Estimates from a network trained on simulations for possibly hypothetical materials (not simulated directly).

We ran ML-r²SCAN on Y3Ir2Al9 (Immm) and found that its plasma frequency is 2.91 eV.